crystal  symmetry  system  functional  remark  defect formation energy ΔH_D,q (q = +1, E_F = E_V) [eV]
MgCd7O8  P3m1  Li on Mg's site, in the growth that favours it most  ML-r2SCAN with HSE06 band edges  further charges may be stable  1.60
BiOF  P4/nmm  F on O's site, in the growth that favours it most  ML-r2SCAN+rVV10 with HSE06 band edges  further charges may be stable  -2.57
rhombohedral RbPt2S3  R-3m  hydrogen interstitial defect, Δμ at the growth limit of lowest defect ΔH_f  ML-r2SCAN with HSE06 band edges  further charges may be stable  0.46
rhombohedral SrWN2  R-3m  silicon substituting for nitrogen, Δμ at the growth limit of lowest defect ΔH_f  ML-r2SCAN with HSE06 band edges  further charges may be stable  4.10
rhombohedral ordered Sn0.125Ge0.875Te  R3m  antimony substituting for tin, Δμ at the growth limit of lowest defect ΔH_f  ML-r2SCAN+rVV10 with HSE06 band edges  further charges may be stable  0.28
monoclinic BaZn2(PO4)2  P21/c  zinc vacancy defect, Δμ at the growth limit of lowest defect ΔH_f  ML-r2SCAN with HSE06 band edges  further charges may be stable  3.26
orthorhombic zirconium(IV) oxide  Pbca  hydrogen interstitial defect, Δμ at the growth limit of lowest defect ΔH_f  ML-r2SCAN with HSE06 band edges  further charges may be stable  -1.95
MgCd3Se4  P-43m  Cu on Mg's site, in the growth that favours it most  ML-r2SCAN+rVV10 with HSE06 band edges  further charges may be stable  0.38